Estimated by a model fitted to DFT

According to ML-HSE06, Hf on Si's site next to Pd on Si's site in diamond cubic Si has a complex binding energy for total charge -1 of 0.51 eV.
At the ML-predicted HSE06 level, Zn in place of one Hf atom beside a B_Zr substitution in Hf0.5Zr0.5O2 in hafnia's polar orthorhombic form, with Hf and Zr in alternate (001) planes shows a complex binding energy for total charge +1 of 1.54 eV.
According to ML-estimated HSE06, interstitial Ta atoms with charge +1 in wurtzite AlN has a hopping barrier for long-range diffusion of 2.1 eV.
According to surrogate HSE06, niobium replacing an aluminum atom beside substitutional iodine on the oxygen sublattice in α-Al2O3 (R-3c) (remark: shallow levels aren't counted) has a thermodynamic +1/0 level above the valence band of 6.36 eV.
According to estimated r2SCAN, diffusing Pt interstitials in the +2 charge state in YOF (rhombohedral) has a hopping barrier for long-range diffusion of 2.2 eV.
At the surrogate r2SCAN level, the Sb interstitial [+5] in LiTaO3 (R3c) (rhombohedral) shows a migration barrier of 3.5 eV.
At the ML-HSE06 level, substitutional C on the P sublattice diffusing with a P vacancy, q = 0 in zinc-blende InP shows a migration energy of 2.33 eV.
According to ML-HSE06, a Mn atom at an interstitial site beside a Co_i interstitial in beta-Ga2O3 (C2/m) (remark: shallow levels aren't counted) has a ε(+3/+2) − E_V of 2.15 eV.
At the ML-estimated HSE06 level, the first-neighbour pair formed by the Bi-on-C substitution and the Nb_C substitutional defect in zinc-blende SiC (remark: shallow levels aren't counted) shows a +1/0 level relative to the VBM of 2.2 eV.
According to surrogate HSE06, one Ga atom in place of a host N atom paired with O on the N sublattice at nearest-neighbour distance in wurtzite GaN has a binding energy (positive if they attract) (Ga_N(0) + O_N(+1) → Ga_N–O_N(+1)) of 0.16 eV.
According to ML-predicted HSE06, the Sn_Ti-Co_i complex in anatase TiO2 has a binding energy, neutral complex from neutral partners of -0.03 eV.
According to ML-predicted HSE06, a Cr_Si substitution paired with Ga in place of one Si atom in zinc-blende SiGe (F-43m) (an ordered alloy) has a binding energy for E_F pinned at the conduction band's bottom of -0.16 eV.
At the estimated HSE06 level, Li on Ga's site next to interstitial H in InGaZnO4 (P2/m) (an ordered alloy) shows a charge-neutral pair binding energy of 3.38 eV.
At the estimated HSE06 level, Hf on Ga's site next to N on P's site in zinc-blende GaP (F-43m) shows a binding energy with pair and constituents neutral of 0.41 eV.
At the ML-estimated HSE06 level, one H atom in an interstitial position as a nearest neighbour of a single Zn atom replacing Si in alpha-quartz SiO2 (remark: shallow levels aren't counted) shows a (0/-1) level measured from the valence band maximum of 1.54 eV.
According to ML-predicted r2SCAN, the interstitial W atom with charge +2 in ZnTe (zinc-blende) has a kinetic barrier to long-range diffusion of 1.19 eV.
At the estimated HSE06 level, Al substituting Zr and migrating via a Zr vacancy with charge -5 in ZrO2 (tetragonal) shows a kinetic barrier to long-range diffusion of 2.71 eV.
At the ML-HSE06 level, the first-neighbour pair formed by Zn substituting for In and one P atom in place of a host O atom in bixbyite In2O3 (Ia-3) shows a binding energy (positive if they attract) (P_O(+1) + Zn_In(-1) → P_O–Zn_In(0)) of 1.34 eV.
According to ML-estimated HSE06, Ca on B's site next to Nb on B's site in hexagonal BN has a neutral binding energy of 2.59 eV.
At the estimated HSE06 level, a complex of a Cu interstitial and an O atom at an interstitial site in fluorite CeO2 shows an energy lowering upon pairing, Cu_i(+2) + O_i(0) → Cu_i–O_i(+2) of 0.27 eV.
At the ML-HSE06 level, interstitial H next to interstitial Li in monoclinic HfO2 shows a binding energy (positive if they attract) (between neutral defects) of 3.36 eV.
According to surrogate HSE06, N at an interstitial site directly beside one Li atom in place of a host La atom in A-La2O3 has a binding energy associated with Li_La(-2) + N_i(-1) → Li_La–N_i(-3) of 0.08 eV.
According to estimated HSE06, the Mg_Zn-Si_O pair in wurtzite ZnO (remark: shallow levels aren't counted) has a ε(+1/0) referenced to the valence band edge of 1.16 eV.
At the ML-HSE06 level, the Li_i-Te_i pair in zinc-blende CdTe shows a binding energy of the neutral pair of 0.25 eV.
According to estimated HSE06, a complex of K replacing a Ca atom and substitutional Sr on the Ca sublattice in fluorite CaF2 has a binding energy (positive if they attract) (between neutral defects) of 0.31 eV.
According to ML-HSE06, substitutional Nb on the Si site paired with a single C atom replacing N at nearest-neighbour distance in sinoite (Si2N2O) (remark: shallow levels aren't counted) has an energy of the 0/-1 transition above the valence band top of 4.63 eV.
At the ML-predicted r2SCAN level, W atom at an interstitial site, q = +1 in ZnSe (zinc-blende) shows an activation energy for migration of 0.96 eV.
At the ML-predicted r2SCAN level, Lu_i(+3) in MgO (rock-salt) shows a migration barrier of 3.6 eV.
At the ML-predicted HSE06 level, the Ta_Ga-Li_i pair in cubic GaAs shows a binding energy (positive if they attract) (between neutral defects) of 0.19 eV.
According to surrogate HSE, interstitial vanadium diffusion in zinc-blende AlAs (charge state 0) has a migration barrier of 1.48 eV.
At the estimated r2SCAN level, migration of interstitial Au in YF3 (Pnma) (orthorhombic, charge +1) shows a migration barrier of 1.15 eV.
At the estimated r2SCAN level, Mn migration by the vacancy mechanism in TiSi2 (Fddd) (C54, on Si's site, paired with a vacancy of Si) shows a migration barrier of 1.21 eV.